| compound | symmetry | functional | largest longitudinal component of the piezoelectric stress tensor in any direction [C/m²] |
|---|---|---|---|
| orthorhombic HgCdSe2 | P212121, #19 | ML-r²SCAN+rVV10 and r²SCAN | 0.2 |
| InGaSe3 | Cc | ML-r²SCAN+rVV10 and r²SCAN | 0.2 |